Predictions of a model fitted to DFT for materials that may not exist (not first-principles results):

formula & symmetry & case & method & remark & (0/-) level relative to the valence band maximum [eV] \\
\hline
Cd4ZnTe5 & No. 160 & point defect N_Te & ML-HSE06 & further charges may be stable & 0.07 \\
Si(SeO3)2 & No. 14 & point defect N_O & ML-HSE06 & further charges may be stable & 2.54 \\